Approximate values from a learned model for possibly hypothetical materials.

## tetragonal CaY$_5$Mn$_2$Sn$_8$Pt$_2$ [P4mm]
ML-r2SCAN meta-GGA results
max. plasma freq.: 3.12 eV

## orthorhombic CuPdIrS$_4$ [Imma]
ML-r2SCAN meta-GGA results
max. plasma freq.: 0.79 eV

## Ca3PtSi3 [C2/m]
ML-r2SCAN meta-GGA results
max. plasma freq.: 3.96 eV

## tetragonal La$_2$ScIr$_3$ [P4/mmm]
ML-r2SCAN meta-GGA results
max. plasma freq.: 5.03 eV

## orthorhombic Mg$_3$Si$_3$Te$_8$Pd$_{10}$Br$_3$ [Pnma]
ML-r2SCAN meta-GGA results
max. plasma freq.: 2.55 eV

## hexagonal SrMn$_6$Ge$_6$ [P6/mmm]
ML-r2SCAN meta-GGA results
max. plasma freq.: 3.38 eV

## V3Ru2Zn9 [Immm]
ML-r2SCAN meta-GGA results
max. plasma freq.: 2.95 eV

## YMgRh2 [P31]
ML-r2SCAN meta-GGA results
max. plasma freq.: 3.30 eV

## monoclinic Sc$_6$GeSi$_2$S$_3$ [C2/m]
ML-r2SCAN meta-GGA results
max. plasma freq.: 3.05 eV

## tetragonal BaCu$_2$Sn$_2$ [P4/nmm]
ML-r2SCAN meta-GGA results
max. plasma freq.: 5.46 eV

## CoTaGaGe [P-6m2]
ML-r2SCAN meta-GGA results
max. plasma freq.: 3.59 eV

## tetragonal AlGa$_4$SiIr$_2$Pd$_4$ [I4/mcm]
ML-r2SCAN meta-GGA results
max. plasma freq.: 4.84 eV

## tetragonal Nb$_8$Mn$_2$RhBi$_4$ [I$\bar{4}$2m]
ML-r2SCAN meta-GGA results
max. plasma freq.: 2.48 eV

## rhombohedral Er$_2$GeSe [R$\bar{3}$m]
ML-r2SCAN meta-GGA results
max. plasma freq.: 2.28 eV

## tetragonal Ba$_2$ZnIn$_3$Al$_4$ [P$\bar{4}$m2]
ML-r2SCAN meta-GGA results
max. plasma freq.: 4.13 eV

## NbMo3N2 [Fmmm]
ML-r2SCAN meta-GGA results
max. plasma freq.: 5.19 eV

## monoclinic S$_3$Rh$_4$In$_7$ [C2/m]
ML-r2SCAN meta-GGA results
max. plasma freq.: 3.82 eV

## orthorhombic CrZn$_2$Rh$_5$ [Pbam]
ML-r2SCAN meta-GGA results
max. plasma freq.: 3.75 eV

## HoV6Sn6 [P3m1]
ML-r2SCAN meta-GGA results
max. plasma freq.: 1.89 eV

## tetragonal Ba$_4$La$_6$InP$_9$ [I4/mmm]
ML-r²SCAN+rVV10 results
max. plasma freq.: 1.59 eV

## SmNiGe [Pnma]
ML-r2SCAN meta-GGA results
max. plasma freq.: 3.83 eV

## rhombohedral Ca$_3$La$_4$Al$_{12}$Ga$_3$Pt$_8$ [R3m]
ML-r2SCAN meta-GGA results
max. plasma freq.: 3.91 eV

## trigonal Ta$_4$Pd$_2$C$_3$ [P$\bar{3}$m1]
ML-r2SCAN meta-GGA results
max. plasma freq.: 4.45 eV

## orthorhombic Ca$_2$Au$_5$Ga$_3$ [Ibam]
ML-r2SCAN meta-GGA results
max. plasma freq.: 4.46 eV